Surrogate-model predictions

| formula | space group | case | functional | remark | result |
|---|---|---|---|---|---|
| rutile TiO2 | - | single O vacancy paired with a single C interstitial at nearest-neighbour distance | surrogate HSE06 | shallow levels aren't counted | thermodynamic charge transition level (+2/+1) from the valence band 2.84 eV |
| 4H-SiC | - | C_Si-Pt_Si pair | ML-estimated HSE06 | shallow levels aren't counted | 0/-1 level relative to the VBM 1.5 eV |
| wurtzite ZnO | - | 1NN complex of a single Mo atom replacing Zn with a vacant O site | surrogate HSE06 | shallow levels aren't counted | location of ε(+4/+3) above the valence band edge 0.52 eV |
| α-Al2O3 | R-3c | 1NN complex of Fe occupying one Al site with C at a site normally held by O | ML-estimated HSE06 | shallow levels aren't counted | E(-2/-3) − E_VBM 5.89 eV |
| diamond cubic Si | - | Pd on Si's site next to interstitial Li | ML-HSE06 | shallow levels aren't counted | 0/-1 level, VBM-referenced 0.92 eV |
| wurtzite BeO | - | Ni_i defect paired with one F atom in an interstitial position at nearest-neighbour distance | surrogate HSE06 | shallow levels aren't counted | energy of the -3/-5 transition above the valence band top 9.27 eV |
| germanium | - | Al on Ge's site next to Zn on Ge's site | ML-HSE06 | shallow levels aren't counted | (-2/-3) level measured from the valence band maximum 0.52 eV |
| rutile SnO2 | - | F at an O site paired with a Mo_Sn substitution | ML-estimated HSE06 | shallow levels aren't counted | ε(+2/+1) above the valence band maximum 2.13 eV |